Surrogate-model predictions

## orthorhombic TiGe2(010) deposited on orthorhombic Cu2SnTe3(101)
ML-predicted r²SCAN+rVV10 results
work of separation: 1 J/m²